# Values estimated by a neural network for possibly hypothetical materials (not simulated directly)

Calculations on monoclinic C₂₉H₂₀CoN₂O₃P [C2, No. 5] with ML-r2SCAN+rVV10 shifted to the HSE06 gap yield a double refraction at long wavelengths of 0.111.
Calculations on FeVF5 [P42/mnm] with ML-r2SCAN+U yield a ferromagnetic stabilization energy relative to the lowest competing magnetic order of -17 meV per magnetic atom.